Estimated by a model fitted to DFT

formula, symmetry, case, theory, result
monoclinic HfO2, P2_1/c, Se–Al complex (Se(O)–Al(Hf)), ML-estimated HSE06, pairing energy for Al(Hf)′ + Se(O)•••• ⇌ (Al(Hf)–Se(O))••• (positive = bound) 3.54 eV
wurtzite AlN, P6_3mc, Be–As complex (Be(i)–As(N)), estimated HSE06, pairing energy for As(N)× + Be(i)•• ⇌ (As(N)–Be(i))•• (positive = bound) 0.39 eV
2H-WSe2, P6_3/mmc, C–Na complex (C(i)–Na(W)), ML-HSE06, pairing energy for Na(W)′ + C(i)• ⇌ (Na(W)–C(i))× (positive = bound) 2.57 eV
θ-Al2O3, C2/m, Mg on Al's site next to S on O's site, ML-predicted HSE06, pairing energy for Mg(Al)′ + S(O)× ⇌ (Mg(Al)–S(O))′ (positive = bound) 0.09 eV
zinc-blende Si0.5Ge0.5, -, "O–O complex (O(i)–O(Si)), alloy in an ordered configuration", ML-estimated HSE06, pairing energy for O(Si)•• + O(i)× ⇌ (O(Si)–O(i))•• (positive = bound) 0.81 eV
zircon-type HfSiO4, -, Y–Na complex (Y(Hf)–Na(Hf)), ML-estimated HSE06, pairing energy for Fermi energy at the valence band edge (positive = bound) 0.34 eV
zinc-blende CdTe, F-43m, Nb–Hf complex (Nb(Cd)–Hf(Cd)), ML-estimated HSE06, pairing energy for Hf(Cd)•• + Nb(Cd)× ⇌ (Hf(Cd)–Nb(Cd))•• (positive = bound) 0.12 eV
cubic Sc2O3, Ia-3, Lu on Sc's site next to Y on Sc's site, ML-estimated HSE06, pairing energy for neutral defects (positive = bound) 0.02 eV
wurtzite ZnO, P63mc, Na on Zn's site next to interstitial F, surrogate HSE06, pairing energy for Na(Zn)′ + F(i)× ⇌ (Na(Zn)–F(i))′ (positive = bound) 0.74 eV
anatase TiO2, -, Si–Fe complex (Si(O)–Fe(Ti)), ML-estimated HSE06, pairing energy for Fe(Ti)′ + Si(O)••• ⇌ (Fe(Ti)–Si(O))•• (positive = bound) 1.42 eV
3C-SiC, F-43m, Ag on C's site next to Ga on C's site, surrogate HSE06, pairing energy for neutral defects (positive = bound) 1.27 eV
wurtzite GaN, P6_3mc, Zn–As complex (Zn(Ga)–As(Ga)), surrogate HSE06, pairing energy for As(Ga)•• + Zn(Ga)′ ⇌ (As(Ga)–Zn(Ga))• (positive = bound) 1.05 eV
ordered Hf0.5Zr0.5O2, Pc, "vacancy–Cu complex (V(Zr)–Cu(Hf)), alloy in an ordered configuration", ML-predicted HSE06, pairing energy for Cu(Hf)′ + V(Zr)× ⇌ (Cu(Hf)–V(Zr))′ (positive = bound) 1.22 eV
quartz-type GeO2, -, S–Hf complex (S(O)–Hf(Ge)), ML-estimated HSE06, pairing energy for Fermi energy at the conduction band edge (positive = bound) -0.24 eV
monoclinic ZrO2, P2_1/c, K–Nb complex (K(i)–Nb(Zr)), ML-HSE06, pairing energy for Fermi energy at mid-gap (positive = bound) -0.02 eV
cubic Y2O3, Ia-3, K on Y's site next to interstitial Co, estimated HSE06, pairing energy for neutral defects (positive = bound) 5.84 eV
ZnGaInO4, P2/m, "Ga–Nb complex (Ga(i)–Nb(Zn)), alloy in an ordered configuration", estimated HSE06, pairing energy for Nb(Zn)•• + Ga(i)• ⇌ (Nb(Zn)–Ga(i))••• (positive = bound) -0.42 eV
alpha-quartz SiO2, -, F–Cu complex (F(i)–Cu(i)), surrogate HSE06, pairing energy for neutral defects (positive = bound) 5.87 eV
hexagonal La2O3, P-3m1, F on O's site next to Zr on La's site, ML-predicted HSE06, pairing energy for F(O)′ + Zr(La)′ ⇌ (F(O)–Zr(La))′′ (positive = bound) 0.32 eV
bixbyite In2O3, Ia-3, La on In's site next to interstitial Mn, ML-HSE06, pairing energy for neutral defects (positive = bound) 0.15 eV
β-Ga2O3, C2/m, Be–Mo complex (Be(i)–Mo(Ga)), ML-predicted HSE06, pairing energy for Mo(Ga)• + Be(i)•• ⇌ (Mo(Ga)–Be(i))••• (positive = bound) -0.71 eV
cuprite (Cu2O), -, Li–Be complex (Li(i)–Be(i)), ML-HSE06, pairing energy for Fermi energy at mid-gap (positive = bound) -0.19 eV
ZB InP, -, Sr–N complex (Sr(In)–N(P)), surrogate HSE06, pairing energy for N(P)× + Sr(In)• ⇌ (N(P)–Sr(In))• (positive = bound) 0.63 eV
2H-MoS2, -, Ti–Si complex (Ti(Mo)–Si(Mo)), ML-HSE06, pairing energy for Si(Mo)′ + Ti(Mo)′′ ⇌ (Si(Mo)–Ti(Mo))′′′ (positive = bound) -0.56 eV